ML-r2SCAN gives BaPaNbO$_{6}$ [P$\bar{3}$1c] an effective hole mass of 2.38 m0. ML-r²SCAN+rVV10 predicts that K$_{2}$LiNp$_{3}$S$_{8}$ [P1] has an effective hole mass of 5.6 m0. ML-r²SCAN+rVV10 predicts that Ca$_{4}$Hf$_{3}$Si$_{3}$O$_{16}$ [C2/m] has an effective hole mass of 3.8 m0. ML-r²SCAN+rVV10, averaged at 300 K predicts that Dy$_{3}$CdO$_{2}$(FeH$_{4}$)$_{2}$Br$_{4}$F [Pm] has a mean hole effective mass m$_{h}$* of 7.5 m0. ML-r²SCAN+rVV10 predicts that Cd$_{7}$H$_{7}$CuNO$_{6}$ [C2/c] has an effective hole mass of 3.4 m0. ML-r²SCAN+rVV10 predicts that RbBr [Pm$\bar{3}$m] has an effective hole mass of 1.45 m0. ML-r2SCAN predicts that Li$_{10}$O$_{3}$Cl$_{4}$ [I4/mmm] has an effective hole mass of 3.23 m0. ML-r²SCAN+rVV10 gives CsAgPdCl$_{6}$ [P312] an effective hole mass of 15.2 m0. ML-r2SCAN gives K$_{2}$ZnSnO$_{4}$ [P2/m] an effective hole mass of 2.26 m0. ML-r²SCAN+rVV10 predicts that C$_{13}$H$_{12}$F$_{3}$NO$_{2}$ [P2$_{1}$/c] has an effective hole mass of 11.5 m0. ML-r2SCAN predicts that ScGaZrO$_{5}$ [P$\bar{4}$m2] has an effective hole mass of 2.27 m0. ML-r²SCAN+rVV10 gives LiCrP$_{2}$S$_{6}$ [C2/c] an effective hole mass of 2.91 m0. ML-r²SCAN+rVV10, averaged at 300 K predicts that Ca$_{16}$LuBi$_{31}$O$_{64}$ [Cm] has a mean hole effective mass m$_{h}$* of 2.86 m0. ML-r2SCAN predicts that NaLiGa$_{2}$H$_{8}$ [R$\bar{3}$] has an effective hole mass of 2.09 m0. ML-r²SCAN+U gives Ag$_{2}$HfCoO$_{4}$ [I$\bar{4}$] an effective hole mass of 4.1 m0. ML-r²SCAN+U gives MgNiAs$_{2}$O$_{7}$ [P$\bar{1}$] an effective hole mass of 10.7 m0. ML-r²SCAN+U predicts that MnInF$_{5}$ [C2/c] has an effective hole mass of 7.1 m0. ML-r²SCAN+rVV10 predicts that C14H12Sn8S4 [P-1] has an effective hole mass of 1.23 m0. ML-r²SCAN+U gives SrFeO$_{2}$Cl [C2/m] an effective hole mass of 14.2 m0. ML-r2SCAN gives CaLiVO$_{4}$ [P2$_{1}$/m] an effective hole mass of 4.2 m0. ML-r²SCAN+rVV10 gives zircon-type TbAsO$_{4}$ an effective hole mass of 3.2 m0. ML-r2SCAN gives ZnC$_{4}$N$_{2}$H$_{14}$Cl$_{4}$ [P2$_{1}$/c] an effective hole mass of 4.0 m0. ML-r2SCAN predicts that Na3LiZr2Ti2N4O4 [P4/mmm] has an effective hole mass of 0.51 m0. ML-r2SCAN gives Na$_{2}$LiNCl$_{6}$ [P$\bar{1}$] an effective hole mass of 5.4 m0. ML-r²SCAN+rVV10 gives ZnN$_{2}$C$_{4}$Te [P$\bar{1}$] an effective hole mass of 1.03 m0. ML-r2SCAN predicts that NaVSb$_{2}$O$_{6}$ [Fdd2] has an effective hole mass of 2.46 m0. ML-r²SCAN+rVV10 predicts that TaP$_{4}$S$_{6}$Cl$_{5}$ [P$\bar{1}$] has an effective hole mass of 5.7 m0. ML-r²SCAN+U predicts that SnW$_{3}$(PO$_{4}$)$_{6}$ [P1] has an effective hole mass of 16.1 m0. ML-r2SCAN gives Y$_{2}$GeWO$_{8}$ [I$\bar{4}$] an effective hole mass of 5.3 m0. ML-r²SCAN+rVV10 predicts that Ca$_{11}$P$_{10}$ [Immm] has an effective hole mass of 0.80 m0. ML-r2SCAN gives Li$_{3}$RhF$_{6}$ [R$\bar{3}$] an effective hole mass of 20.1 m0. ML-r²SCAN+rVV10 predicts that C$_{13}$H$_{10}$N$_{2}$O$_{3}$ [P$\bar{1}$] has an effective hole mass of 8.0 m0.